# A fitted model's guesses for known or invented materials

Q: What does ML-DFT (r2SCAN) give for the (11-20) surface of LaPd2Al3 (space group P6/mmm)?
A: The surface energy is 1.4 J/m2.

Task: estimate the ML-DFT (r2SCAN) result for the ordered BaSi<sub>1.5</sub>Ge<sub>0.5</sub>O<sub>5</sub>(001) surface (space group P2<sub>1</sub>).
Answer: surface energy 0.8 J/m2

Q: What does ML-DFT (r2SCAN) give for the NbBe<sub>4</sub>(112) surface (space group I4/mmm)?
A: The surface energy is 2.8 J/m2.

Task: estimate the ML-DFT (r2SCAN) result for the V<sub>2</sub>CoAg(101) surface (space group P4/mmm).
Answer: surface energy 2.0 J/m2

Q: What does ML-DFT (r2SCAN) give for the (112) surface of TiMn12 (space group P-4m2)?
A: The surface energy is 1.8 J/m2.

Task: estimate the ML-DFT (r2SCAN) result for the (100) surface of Rh4Zn5Ge (space group C2/m).
Answer: surface energy 1.4 J/m2

Q: What does ML-r2SCAN+U give for the (010) surface of Mn<sub>2</sub>VO<sub>3</sub>(AsO<sub>4</sub>) (space group Cm)?
A: The surface energy is 0.7 J/m2.

Task: estimate the ML-r2SCAN+U result for the (110) surface of Cs2LaNp3O12 (space group C2/m).
Answer: surface energy 0.5 J/m2